Machine-learning estimates, not calculations

F at an interstitial site paired with a native Si interstitial (F<sub>i</sub>–Si<sub>i</sub>) in α-quartz silicon(IV) oxide (P3<sub>2</sub>21) was studied in ML-predicted DFT-HSE06 (remark: shallow levels aren't counted), where its (+/-) CTL above the VBM equals 5.75 eV.